Surrogate-model predictions

Formula & Theory & Remark & Ideal work of separation (W_sep) [J m⁻²] \\
\hline
Fm-3m Pd(111) on P2/c MgWO4(010) & ML-estimated r²SCAN+rVV10 & this method failed a lab check: work of separation & 0.83 \\
ScSb (100)/AuI (001) stack & ML-estimated r²SCAN+rVV10 & this method failed a lab check: work of separation & 0.37 \\